Within ML-HSE06, RbSrSbCl6 in #149 is found to have a predicted band gap Eg of 4.39 eV.
NaCuUSe3 in #63 was studied in ML-GW (G0W0@HSE06), where its predicted band gap Eg equals 1.81 eV.
Within ML-HSE06, Fe7Ru10O18Br8 in #2 is found to have a predicted band gap Eg of 1.38 eV.
V4Ru5Cu in P4/mmm was studied in ML-HSE06, where its predicted band gap Eg equals 0.00 eV.
Within ML-GW (G0W0@HSE06), La2YMgSiN5 in #2 is found to have a predicted band gap Eg of 2.49 eV.
Pb7Ta(CO3)16 in #2 was studied in ML-HSE06, where its predicted band gap Eg equals 0.00 eV.
Ba2TiO4 (dibarium titanate) in #14 was studied in ML-HSE06, where its predicted band gap Eg equals 5.83 eV.
Within ML-HSE06, Mg3Al2B2P2C6 in #14 is found to have a predicted band gap Eg of 1.49 eV.
YbZn2Sb2 in #164 was studied in ML-HSE06, where its predicted band gap Eg equals 0.04 eV.
Al5Co15S12O18 in C222 was studied in ML-HSE06, where its predicted band gap Eg equals 1.59 eV.
NaOH in P21/m was studied in ML-HSE06, where its predicted band gap Eg equals 5.32 eV.
Within ML-evGW0, CdZn2Se3 in #9 is found to have a predicted band gap Eg of 2.47 eV.